Surrogate-model predictions

Formula & Case & Method & Binding energy (positive if they attract) (S_O(0) + C_i(-2) → S_O–C_i(-2)) [eV] \\
\hline
alpha-quartz silica & S_{O}–C_{i} & ML-estimated HSE & 0.99 \\